ML-r²SCAN predicts that Al and Cu on each other's sites in Cu2NbAl in Fm-3m, cubic (charge: 0) has a formation energy of a pair of neighbouring anti-site defects of 1.0 eV.

ML-r2SCAN with HSE06 band edges gives interstitial H in Sr2MgWO6 in Fm-3m (remark: further charges may be stable) a (+1/0) CTL above the VBM of 3.7 eV.

ML-r2SCAN+rVV10 gives the (012) AlSBr surface in Pca21, orthorhombic a valence band maximum below the vacuum level of 7.1 eV.

an ML model of a dielectric-dependent hybrid with spin–orbit coupling gives BiYO3/SrGeO3 on LaGaO3(001) (remark: this method failed a lab check) a valence-band edge of the first layer above that of the second layer of 1.1 eV.

ML-r2SCAN+rVV10 with HSE06 band edges gives Fd-3m ZrW2(110) on P-4m2 HgCdTe2(112) [zincblende (110)] (remark: this method failed a lab check) an electron barrier height of -0.4 eV.

ML-HSE06 predicts that La2MgSnO6 in C2/m, monoclinic has an electronic dielectric constant of 4.0.

ML-RPBE gives the (010) Mg2Au5Ga surface in Pbam, orthorhombic a H adsorption energy (RPBE) of 0.2 eV.

ML-r2SCAN+rVV10 with HSE06 band edges predicts that a film of SrTiO3(110) on PbF2(111) has a valence-band edge of the film above that of the substrate of 0.8 eV.

ML-r2SCAN+rVV10 with HSE06 band edges predicts that SrMoO4(112) (scheelite structure) with a W(110) overlayer has an electron barrier height of 0.8 eV.

ML-r²SCAN predicts that melt-quenched amorphous AlHfOxNy (Al:Hf = 59:41, O:N = 77:23) (remark: a learned potential made the glass) has a DC dielectric constant of 14.

ML-r²SCAN gives the (001) surface of U2FeGa4Ge2 in I4/mmm a work function Φ of 3.6 eV.

ML-r²SCAN gives melt-quenched amorphous MgSiSrYOxNy (Mg:Si:Sr:Y = 46:37:9:8, O:N = 85:15) (remark: a learned potential made the glass) a predicted E_g including tail states of 3.4 eV.

ML-HSE06 gives a carbon-on-tellurium substitution in ordered Mg0.5Cd0.5Te in P3m1, trigonal (remark: further charges may be stable) a (0/-1) CTL above the VBM of 0.6 eV.

ML-r2SCAN+rVV10 gives the (010) La2SnS5 surface in Pbam, orthorhombic an E_surf of 0.8 J m-2.

ML-r²SCAN gives the (201) surface of Mo2SrIr2 in P4/mbm a work function Φ of 3.4 eV.

ML-r2SCAN+rVV10 predicts that melt-quenched amorphous Si0.48Al0.27Ti0.25O1.865 (remark: a learned potential made the glass) has a gravimetric density of 2.7 g/cm³.

an ML model of the study of adsorption in HSE06+D4 (starting from r2SCAN's structures) gives the (010) TiV2CrIr6 surface in P-1, triclinic a CH3 adsorption energy (HSE06+D4) of -0.1 eV.

ML-r2SCAN+U gives the (11-1) ZnVP2O7 surface in P21/c, monoclinic a valence band maximum below the vacuum level of 4.5 eV.

ML-r²SCAN gives Si and V on each other's sites in Ta2V3Si in P63/mmc, hexagonal (charge: 0) a formation energy of a pair of neighbouring anti-site defects of 0.3 eV.

ML-r2SCAN with HSE06's shift predicts that amorphous Zn50Al50 oxynitride with 48% N (remark: a learned potential made the glass; this method failed a lab check) has a predicted Tauc gap energy E_T of 2.8 eV.

ML-r²SCAN gives Zr3O in Cmmm a modulus of elasticity in shear of 76 GPa.

ML-r²SCAN gives the (112) MgPd2Pb surface in I4/mmm, tetragonal an adsorption energy E_ads of O at the r2SCAN level of 0.5 eV.

ML-r²SCAN gives Hf7RuO16 in Fm-3m, cubic a modulus of elasticity in shear of 120 GPa.

ML-r²SCAN gives melt-quenched amorphous Ge0.42Si0.12Te0.46 (remark: a learned potential made the glass) a DC dielectric constant of 23.

ML-RPBE predicts that the (110) surface of Ni2FeSn in Fm-3m has a C adsorption energy (RPBE) of 2.0 eV.

ML-r2SCAN+rVV10 with HSE06 band edges gives a film of Tl2BeF4(001) on cubic HfO2(110) a valence-band edge of the film above that of the substrate of -0.6 eV.

ML-r²SCAN predicts that amorphous Sr68Fe16B16 oxynitride with 44% N (remark: a learned potential made the glass) has a DC dielectric constant of 14.

ML-r²SCAN predicts that NdAuIn in Pnma, orthorhombic (remark: 4f levels left out) has a predicted electronic band gap of 0.0 eV.

ML-r²SCAN predicts that SiO2/HfO2 (amorphous, oxide dipole layer with Mg/Sr = 50/50) (remark: a learned potential made the glass; this method failed a lab check; the HfO2 is largely crystalline) has a Vth change of -0.82 V.

ML-r²SCAN predicts that the Zr3Ir–ZnSe(001) interface has an interfacial energy σ of -0.4 J m-2.

ML-r2SCAN with HSE06 band edges gives HfAl3 on 6H-SiC(000-1) (remark: this method failed a lab check) an electron barrier height of 2.1 eV.

ML-HSE06 predicts that a tellurium-on-selenium substitution in ordered GeSe0.5S1.5 in Pm, monoclinic (remark: further charges may be stable) has a (+1/0) CTL above the VBM of 0.3 eV.